Approximate values from a learned model for known or invented materials (not simulated directly).

Compound; Space group; System; Theory; Ionization energy [eV]
tetragonal Ra4HfZr2S10; I4/mmm, #139; (001)-oriented surface, from the bulk band edges; ML-DFT-HSE06; 4.65
cubic LiMgAs; F-43m, #216; (331)-oriented surface, from the bulk band edges; ML-DFT-r2SCAN; 4.35
triclinic Lu2S6O21; P-1, #2; (001)-oriented surface, from the bulk band edges; ML-DFT-HSE06; 10.29
orthorhombic MgSi2O5; Ccc2, #37; (010)-oriented surface, from the bulk band edges; ML-DFT-HSE06; 9.23
hexagonal Ra3ZnRu2O9; P63/mmc, #194; (0001)-oriented surface, from the bulk band edges; ML-DFT-r2SCAN; 4.46
monoclinic Ba2TlF7; P21/c, #14; (102)-oriented surface, from the bulk band edges; ML-DFT-HSE06; 9.11
thiospinel ZnCo2S4; -; (111)-oriented surface, from the bulk band edges; ML-DFT-r2SCAN; 5.17
Cr3O4; Pbam; (010) surface, from the bulk band edges; ML-DFT-r2SCAN; 5.02